BaCuO2 in Cmcm, neutral O vacancy, O-rich by ML-r2SCAN -> defect formation enthalpy ΔHf 2.64 eV
NaCHN4·H2O in Pmma, neutral hydrogen-site vacancy (VH), H-rich chemical potentials by ML-r2SCAN -> defect formation enthalpy ΔHf 2.32 eV
MgCoMn intermetallic in Cmcm, neutral magnesium-site vacancy (VMg), Mg-rich chemical potentials by ML-PBEsol -> defect formation enthalpy ΔHf 1.95 eV
uranium scandium iron carbide USc2FeC4 in Immm, neutral iron-site vacancy (VFe), Fe-rich chemical potentials by ML-r2SCAN -> defect formation enthalpy ΔHf 1.65 eV